Source of all values: a machine-learned model estimating the named method's output, not calculations or measurements. Some random noise has been added.

Using surrogate r2SCAN, we find that the segregation energy (minimum dopant energy over interface sites minus its energy within the semiconductor) for a single Se atom replacing Ge sitting between the Ni3Si film and the Ge(001) surface (remark: an idealized interface) is -2.58 eV.
Surrogate r2SCAN predicts the segregation energy (best interface site versus semiconductor bulk, negative values favour pile-up) for an interface between Y2Au (relaxed from COD 2018284) and SiGe(110) containing an interstitial Ru atom (remark: an idealized interface) to be about -1.91 eV.
As for fluorite-type CeO2(111) coated with Sn(100), with F at an areal density of 5.2 nm^-2 at the boundary (remark: not checked against measurements), the film-substrate work of separation (including relaxation, with the impurity remaining on the surface where it is more stable) with surrogate r2SCAN comes out at about 1.2 J/m2.
We consider the Cu(111)/zircon-type HfSiO4(100) interface with 0.43 ML of O (remark: this method failed a lab check: a work of adhesion's change between two substrates), for which the surrogate r2SCAN+rVV10 impurity-modified work of separation is about 1.4 J/m2.
We consider the Zr(0001)/Ti-ended TiB2(0001) (aluminium diboride structure) boundary decorated with 2.9 atoms/nm² of H (remark: not checked against measurements), for which the surrogate r2SCAN separation energy per unit area (after relaxation, impurity kept on the side that minimizes the energy) is about 3.6 J/m2.
Here the relaxed separation work (lower of the values for leaving the impurity on the film or on the substrate) for a film of Sn(100) on Fe2P-type Pd2Si(10-11) with B at 5.5 atoms per nm² at the interface (remark: not checked against measurements) is given by surrogate r2SCAN as 0.83 J/m2.
Property: interfacial work of separation; system: an overlayer of Cu(001) on TaN-ended ε-Fe2N-type Ta2N(-12-11) with a sheet density of 4.9e14 H atoms per cm² at the buried interface (remark: this method has passed no lab check, and failed one on pairs that react); surrogate r2SCAN+rVV10 value: 2.7 J/m².
The table lists the surrogate r2SCAN interfacial dopant segregation energy for Sb occupying one Si site at the Si(001) face beneath a layer of amorphous Ga0.7La0.3O1.5 (remark: an idealized interface; a learned potential made the glass) as 0.14 eV.
Surrogate r2SCAN predicts the energy of segregation (dopant at the optimal interface site minus dopant in the semiconductor) for Al substituting for Si at the buried interface of Er3Si5 (AlB2 type with ordered vacancies)-covered Si(110) (remark: an idealized interface) to be -0.9 eV.
Property: binding energy (separated minus paired, all defects neutral); system: a complex of a single H interstitial and an interstitial Al atom at nearest-neighbour separation in bulk 2H-WSe2; surrogate HSE06 value: 0.17 eV.
Estimated pair binding energy (neutral charge states, negative if unbound) for an interstitial W atom immediately neighbouring a single Fe interstitial in HfSiO4 (surrogate HSE06): 1.0 eV.
The interfacial dopant segregation energy for an interface between amorphous Sc0.8Y0.2O1.5 and Si(001) containing the Ge-on-Si substitution (remark: an idealized interface; a learned potential made the glass), according to surrogate r2SCAN, is about 0.2 eV.
